Estimates from a network trained on simulations for known or invented materials (not first-principles results)

Q: What does ML-r²SCAN give for P2O(SO4)2 in P-1?
A: The elastic constant C13 is 13 GPa.

Task: estimate the ML-r²SCAN result for Zr3La3Ge2Al in P-62m, hexagonal.
Answer: elastic constant C13 52 GPa

Q: What does ML-r²SCAN give for Sc3Hf2B4N3 in P6_3/mmc, hexagonal?
A: The elastic constant C13 is 96 GPa.

Q: What does ML-r²SCAN give for MgTi2O6 in P42/mnm?
A: The elastic constant C13 is 133 GPa.